Surrogate-model predictions

estimated r2SCAN+rVV10 predicts that Cmcm HfSi2(021) on R-3m CuCrO2(1-102) (remark: this method failed a lab check: work of separation) has an interfacial work of separation of 1.3 J m-2. estimated r2SCAN+rVV10 predicts that Ba2MgWO6(110)/BaZnF4(010) has an interfacial work of separation of 0.9 J m-2. estimated r2SCAN+rVV10 gives Pt(100)/MnPt(110) an interfacial work of separation of 4.5 J m-2. estimated r2SCAN+rVV10 gives Ir2Si(001)/HfGeTe4(010) (remark: this method failed a lab check: work of separation) an interfacial work of separation of 1.3 J m-2. estimated r2SCAN+rVV10 gives a film of TiN(001) on fluorite-structured CdF2(111) (remark: this method failed a lab check: a work of adhesion's change between two substrates) an interfacial work of separation of 1.1 J m-2. estimated r2SCAN+rVV10 gives MoSi2(101)/BaCu2Se2(001) (remark: this method failed a lab check: work of separation) an interfacial work of separation of 2.2 J m-2. estimated r2SCAN+rVV10 gives a film of TiAl(101) on rutile-structured SnO2(101) (remark: this method failed a lab check: a work of adhesion's change between two substrates) an interfacial work of separation of 4.6 J m-2. estimated r2SCAN+rVV10 predicts that PdCu3(111)/Ta(111) has an interfacial work of separation of 4.1 J m-2. estimated r2SCAN+rVV10 predicts that CrO2(110)/cubic GeTe(100) (remark: this method failed a lab check: work of separation) has an interfacial work of separation of 1 J m-2. estimated r2SCAN+rVV10 gives Pmmn Ag3Sn(021) on Pnma CuSbS2(001) (remark: this method failed a lab check: work of separation) an interfacial work of separation of 0.7 J m-2. estimated r2SCAN+rVV10 predicts that P-3m1 Sb2Te(0001) on P4/nmm CuMnAs(001) has an interfacial work of separation of 1.4 J m-2. estimated r2SCAN+rVV10 predicts that LaSe(100)/InGaSb2(001) [zincblende (100)] (remark: this method failed a lab check: work of separation) has an interfacial work of separation of 1.4 J m-2.